Learned estimates of DFT results for real and hypothetical materials:

We ran ML-DFT (r2SCAN) on Dy2AuAl (space group P4/mmm) and found that its heat of formation is -0.68 eV atom⁻¹.
When NaCaScF$_{6}$ (space group P$\bar{3}$1c) is calculated with ML-r²SCAN+rVV10, the heat of formation is -3.92 eV atom⁻¹.
We ran ML-DFT (r2SCAN) on RuInSi$_{2}$P$_{5}$ (space group P1) and found that its heat of formation is -0.34 eV atom⁻¹.
We ran ML-DFT (r2SCAN) on Li$_{2}$V$_{3}$CuTe$_{2}$ (space group Immm) and found that its heat of formation is -0.43 eV atom⁻¹.
When MoO2-type TcO$_{2}$ is calculated with ML-DFT (r2SCAN), the heat of formation is -1.69 eV atom⁻¹.
When YNiC (space group P$\bar{3}$m1) is calculated with ML-DFT (r2SCAN), the heat of formation is -0.37 eV atom⁻¹.
We ran ML-DFT (r2SCAN) on YErNiC$_{2}$N$_{2}$ (space group P1) and found that its heat of formation is -0.97 eV atom⁻¹.
We ran ML-r²SCAN+rVV10 on FrCeCuSe$_{3}$ (space group Cmcm) and found that its heat of formation is -1.47 eV atom⁻¹.
We ran ML-DFT (r2SCAN) on Nb$_{6}$VW$_{5}$ (space group Immm) and found that its heat of formation is -0.02 eV atom⁻¹.
We ran ML-DFT (r2SCAN) on Ta$_{2}$MoPt (space group P4/mmm) and found that its heat of formation is -0.39 eV atom⁻¹.
We ran ML-r²SCAN+U+rVV10 on Na$_{3}$MoBr$_{7}$ (space group Cm) and found that its heat of formation is -1.22 eV atom⁻¹.
When Cu$_{2}$MgSiSe$_{3}$S (space group Cm) is calculated with ML-r²SCAN+D4, the heat of formation is -0.68 eV atom⁻¹.
When YSiSn$_{2}$As$_{10}$P$_{5}$Pd$_{2}$ (space group P2$_{1}$/c) is calculated with ML-DFT (r2SCAN), the heat of formation is -0.32 eV atom⁻¹.
When H$_{4}$TaO$_{5}$ (space group I4) is calculated with ML-r²SCAN+U, the heat of formation is -1.76 eV atom⁻¹.
We ran ML-DFT (LDA) on Sc$_{2}$Cu$_{2}$P$_{3}$ (space group R$\bar{3}$m) and found that its heat of formation is -1.00 eV atom⁻¹.
When Ba$_{4}$Y$_{6}$Zn$_{7}$NiPt$_{3}$ (space group P$\bar{6}$2m) is calculated with ML-DFT (r2SCAN), the heat of formation is -0.51 eV atom⁻¹.
When Hf4Nb6Ga4AuC5 (space group P3m1) is calculated with ML-DFT (r2SCAN), the heat of formation is -0.71 eV atom⁻¹.
We ran ML-DFT (r2SCAN) on CrTa$_{9}$O$_{25}$ (space group C222$_{1}$) and found that its heat of formation is -2.96 eV atom⁻¹.
We ran ML-DFT (r2SCAN) on SrCuRhS$_{3}$ (space group P$\bar{3}$1m) and found that its heat of formation is -1.06 eV atom⁻¹.
When KLi$_{7}$ScCl$_{11}$ (space group C2) is calculated with ML-r²SCAN+rVV10, the heat of formation is -2.20 eV atom⁻¹.
When Y$_{8}$Hf$_{3}$BTe$_{2}$Se$_{7}$ (space group Cm) is calculated with ML-DFT (r2SCAN), the heat of formation is -1.59 eV atom⁻¹.
When Ca$_{2}$B$_{3}$RhSe$_{8}$ (space group C2/m) is calculated with ML-DFT (r2SCAN), the heat of formation is -0.75 eV atom⁻¹.
When PaTaSn (space group P6$_{3}$mc) is calculated with ML-DFT (r2SCAN), the heat of formation is -0.14 eV atom⁻¹.
We ran ML-DFT (LDA) on NbRuAl (space group Amm2) and found that its heat of formation is -0.46 eV atom⁻¹.